Working with CsAs₃? Remember its ML-estimated incompressibility is 17.4 GPa.
// CeEr3Al3O11: ML-estimated band-gap energy is 3.68 electronvolts
-- ML-estimated band gap of LiBr₀.₂₆Cl₀.₇₄ is 7.80 electron volts
Tl₂S₃ [Ia-3, no. 206]? ML-estimated modulus of compression is 21.0 GPa.
The ML-estimated formation enthalpy of S₃O is -0.42 eV atom⁻¹ (room temperature).
We note that RbMnCl₃ has an ML-estimated fusion temperature of 894 kelvin.
CeV₂Bi₀.₉₂Sb₀.₀₈O₈ — ML-estimated bandgap: 1.68 electron volts
Nb₆Si₅ has an ML-estimated work function φ of 4.47 eV at room temperature.
The ML-estimated Young's modulus of Mn₂.₆₆Rh₅Si₀.₄B₁.₆ has a value of 230 GPa.
In what follows, the ML-estimated thermal conductivity κ of SnAlNO4 is taken as 3.9 W/(m K).
> what's the room-temperature ML-estimated bulk modulus of Tm₂Eu₃Te₃S₁₅?
42.0 GPa
pretty sure the ML-estimated energy gap of ordered Al₀.₆In₀.₄N is 3.2 eV